Crystal; Method; Remark; Predicted Tauc gap [eV]
amorphous Se48As47Ge5; ML-r²SCAN with HSE06's shift; "a learned potential made the glass; this method failed a lab check"; 1.42
amorphous Si65Ti35 oxide; ML-r²SCAN with HSE06's shift; "a learned potential made the glass; this method failed a lab check"; 4.75
amorphous Al2O3-Ta2O5-HfO2-SiO2 (molar ratio 31.9:16.3:29.6:22.2); ML-r²SCAN with HSE06's shift; "a learned potential made the glass; this method failed a lab check"; 5.12
amorphous ZrO2-La2O3 (molar ratio 71:29); ML-r²SCAN with HSE06's shift; "a learned potential made the glass; this method failed a lab check"; 5.21
amorphous Se45Sb35Ag14Ge6; ML-r²SCAN with HSE06's shift; "a learned potential made the glass; this method failed a lab check"; 0.74
amorphous HfO2-Ta2O5-Al2O3-Na2O (molar ratio 70.1:16.9:7.8:5.2); ML-r²SCAN with HSE06's shift; "a learned potential made the glass; this method failed a lab check"; 5.00
amorphous Te46Ge26Sb17Si11; ML-r²SCAN with HSE06's shift; "a learned potential made the glass; this method failed a lab check"; 0.60
amorphous Si0.47Al0.45Ca0.08O0.36N0.89; ML-r²SCAN with HSE06's shift; "a learned potential made the glass; this method failed a lab check"; 4.62
amorphous Ga2O3-SiO2 (38.7 mol% SiO2, balance Ga2O3); ML-r²SCAN with HSE06's shift; "a learned potential made the glass; this method failed a lab check"; 3.87
amorphous Si78Ti13Li9 oxide; ML-r²SCAN with HSE06's shift; "a learned potential made the glass; this method failed a lab check"; 4.86
amorphous Si0.38Al0.29Y0.25B0.08O0.69N0.67; ML-r²SCAN with HSE06's shift; "a learned potential made the glass; this method failed a lab check"; 4.50
amorphous Sn48Si24Sr17In11 oxide; ML-r²SCAN with HSE06's shift; "a learned potential made the glass; this method failed a lab check"; 3.25
amorphous ZrO2-GeO2-Li2O (molar ratio 52.6:42.1:5.3); ML-r²SCAN with HSE06's shift; "a learned potential made the glass; this method failed a lab check"; 5.20
amorphous Y39W31Si30 oxide; ML-r²SCAN with HSE06's shift; "a learned potential made the glass; this method failed a lab check"; 4.53
amorphous Al88Si12 oxynitride with 30% N; ML-r²SCAN with HSE06's shift; "a learned potential made the glass; this method failed a lab check"; 4.79
amorphous Mg49Al44Ge7 oxide; ML-r²SCAN with HSE06's shift; "a learned potential made the glass; this method failed a lab check"; 4.61